Surrogate-model predictions

When a nearest-neighbor pair of an extra, interstitial copper atom and an aluminum atom occupying a carbon site in 4H-SiC is calculated with ML-estimated HSE06, the charge-conserving binding energy for Al_C(-1) + Cu_i(+1) → Al_C–Cu_i(0) is 1.1 eV.
We ran surrogate HSE06 on Ga on Ge's site next to Te on Ge's site in α-Ge and found that its neutral complex dissociation energy is 1.58 eV.
When the Sr_Hf-Li_i pair in HfO2 (Pca21) is calculated with ML-predicted HSE06, the binding energy associated with Sr_Hf(+1) + Li_i(+1) → Sr_Hf–Li_i(+2) is 0.2 eV.
We ran estimated HSE06 on a defect pair of the vanadium interstitial and In at a substitutional site in Si and found that its binding energy (positive if they attract) (Fermi level at the valence band's top) is 0.98 eV.